These calculated values have been blurred a little, so none is exact.

For the energy of the highest saddle point for an impurity jump for vacancy-assisted diffusion of substitutional yttrium on lanthanum sites in trigonal lanthanum oxide (La₂O₃) (P-3m1, No. 164, hexagonal, 3- charge state), the approximate DFT-HSE06 value is 2.21 eV.
Checked the approximate DFT-r2SCAN migration energy (Em) for three-dimensional transport for vacancy-assisted diffusion of substitutional phosphorus on silicon sites in cubic nickel disilicide (NiSi₂) (Fm-3m, No. 225, fluorite-type) and got 1.13 eV.
We consider AlGa₃N₄ (010) [Cm] [wurtzite (11-20)] covered by Cr₂O₃ (01-12) [R-3c], for which the approximate r2SCAN+rVV10 work of separation is about 2.8 J m-2.
The (0/-) CTL above the VBM for aluminum on the hafnium site adjacent to titanium on the hafnium site in monoclinic HZO (HfZrO₄) (Pc, No. 7, alloy with ordered site occupancy) (remark: Al_Hf–Ti_Hf can rearrange into a lower defect), according to approximate DFT-HSE06, is about 1.25 eV.
Q: What is the approximate DFT-HSE06 binding energy (positive if bound) for (N_B-Va_B)³⁺ from N_B²⁺ + Va_B⁰ + h⁺ for a nitrogen-on-boron antisite defect adjacent to a vacant boron site in h-boron nitride (remark: N_B–v_B(+3) can rearrange into a lower defect; a lower state of N_B–v_B(+3) may be missing; N_B–v_B(+3) may not be converged; N_B(+2) may not be converged; v_B can rearrange into a lower defect)? A: about 4.1 eV.
[approximate DFT-r2SCAN] The metastable (+/0) CTL above the VBM for an interstitial hydrogen atom in zincblende SiGe (alloy with ordered site occupancy) is about 1.05 eV.
Using approximate DFT-HSE06, we find that the binding energy (positive if bound) for Fermi level at the valence band maximum for Be on B's site next to Be on B's site in BN (F-43m) (remark: a level of Be_B–Be_B(0) may be missing) is 0.72 eV.
